## K2RbCoCl6 (Fm-3m)
ML-r2SCAN+rVV10 results
density: 2.50 g/cm³

## trigonal BaLaAgSe3 (P3, #143)
ML-r2SCAN+rVV10 results
vibrational free energy (298 K): -56 meV/atom

## amorphous ZnO-Al2O3-GeO2-HfO2 (21.8 mol% GeO2, 21.2 mol% Al2O3 and 6.1 mol% HfO2, balance ZnO)
ML-r2SCAN with HSE06's shift results
remark: a learned potential made the glass; this method failed a lab check
refractive index at 633 nm: 1.819

## SrSn2As2(0001)/Nb4AlC3(0001) stack
ML-r2SCAN+rVV10 results
contact potential: -0.82 eV